Surrogate-model predictions

{"compound": "orthorhombic LaGaO3(100) grown on orthorhombic ZnGeN2(010)", "method": "ML-r²SCAN+rVV10", "work of separation [J/m²]": 1.74}
{"compound": "cubic Ge(100) grown on orthorhombic Ba3P4(110)", "method": "ML-r²SCAN+rVV10", "work of separation [J/m²]": 1.25}
{"compound": "tetragonal Bi2O2Se(101) grown on trigonal SnSe2(0001)", "method": "ML-r²SCAN+rVV10", "work of separation [J/m²]": 0.35}
{"compound": "Fm-3m Co2MnSn(100) on I-42d CdSnP2(110)", "method": "ML-r²SCAN+rVV10", "remark": "this method failed a lab check: work of separation", "work of separation [J/m²]": 2.79}